Estimates for ideal, clean interfaces

{"compound": "Fm-3m YH2(111)/P21/m PbTi3O7(001) interface", "method": "estimated r²SCAN+rVV10", "remark": "this method failed a lab check: work of separation", "work per unit area to separate the interface into two free surfaces [J/m^2]": 2.28}
{"compound": "P6/mmm TiB2(0001)/I4mm BaSrTi2O6(100) [perovskite (110)] interface", "method": "estimated r²SCAN+rVV10", "remark": "this method failed a lab check: work of separation", "work per unit area to separate the interface into two free surfaces [J/m^2]": 2.86}
{"compound": "Cc Cu2SiSe3(010)/Cmcm Gd3NbO7(111) interface", "method": "estimated r²SCAN+rVV10", "work per unit area to separate the interface into two free surfaces [J/m^2]": 1.18}
{"compound": "P63/mmc AuSn(10-10)/I4/mcm Zr2Si(101) interface", "method": "estimated r²SCAN+rVV10", "work per unit area to separate the interface into two free surfaces [J/m^2]": 2.66}